Estimated by a model fitted to DFT

wurtzite ZnO in P63mc, Si on Zn's site next to interstitial C; ML-DFT-HSE06; binding energy (positive if they attract) (Fermi level at the conduction band's bottom): 0.37 eV
ferroelectric orthorhombic hafnium oxide, silicon–chromium complex (Si_Hf–Crᵢ); estimated DFT-HSE06; binding energy (positive if they attract) (Si_Hf(-2) + Cr_i(-1) → Si_Hf–Cr_i(-3)): 1.05 eV
corundum (alumina), carbon–chlorine complex (C_Al–Clᵢ); ML-predicted DFT-HSE06; binding energy (positive if they attract) (C_Al(-1) + Cl_i(-1) → C_Al–Cl_i(-2)): 2.7 eV
monoclinic ZrO2 in P21/c, Cu on Zr's site next to S on O's site; ML-predicted DFT-HSE06; binding energy (positive if they attract) (Cu_Zr(-2) + S_O(0) → Cu_Zr–S_O(-2)): 1.59 eV
cubic Sc2O3 in Ia-3, Ge on Sc's site next to Y on Sc's site; estimated DFT-HSE06 (remark: shallow levels aren't counted); transition level above valence band (-1/-3): 5.44 eV
rhombohedral LaAlO3 in R-3c, Fe on Al's site next to P on O's site; estimated DFT-HSE06; binding energy (positive if they attract) (Fe_Al(0) + P_O(-1) → Fe_Al–P_O(-1)): 0.52 eV
zircon-type ZrSiO₄, aluminum–scandium complex (AlZr–ScZr); surrogate DFT-HSE06 (remark: shallow levels aren't counted); transition level above valence band (0/-1): 1.09 eV
wurtzite GaN in P63mc, interstitial Cr next to interstitial Ga; surrogate DFT-HSE06; binding energy (positive if they attract) (Cr_i(+1) + Ga_i(+1) → Cr_i–Ga_i(+2)): 0.66 eV
4H-SiC in P63mc, Ti on Si's site next to vanadium (V, which isn't a vacancy) on Si's site; ML-predicted DFT-HSE06; binding energy (positive if they attract) (Fermi level at the conduction band's bottom): 0.06 eV
HZO (HfZrO₄) in Pc, no. 7, phosphorus–oxygen complex (P_O–Oᵢ), an ordered alloy; surrogate DFT-HSE06 (remark: shallow levels aren't counted); transition level above valence band (+3/+1): 2.85 eV
h-boron nitride in P6₃/mmc, no. 194, calcium–magnesium complex (CaB–MgB); ML-DFT-HSE06 (remark: shallow levels aren't counted); transition level above valence band (+1/0): 1.34 eV
periclase (magnesium oxide), beryllium–potassium complex (BeMg–KMg); estimated DFT-HSE06; binding energy (positive if they attract) (Be_Mg(0) + K_Mg(0) → Be_Mg–K_Mg(0)): 1.24 eV